Approximate values from a learned model for real and hypothetical materials (not first-principles results)

Ir₃In₃Zn₆Sc₂Ba (Pm)
functional: ML-DFT-r2SCAN
reflectance trough wavelength: 482 nm

molybdenum dinitride (MoN₂) (P6₃/mmc), (10-12) slab, from the bulk band edges
functional: ML-DFT-r2SCAN
CBM depth below vacuum: 3.73 eV

Cu₄Sr₆Br₃ClO₈ (P1)
functional: ML-r2SCAN+U+rVV10
largest sphere-integrated spin magnetic moment: 0.60 μB

Ag₂RhSc₃ (Cmmm)
functional: ML-DFT-r2SCAN
reflectance at 550 nm: 37.0 %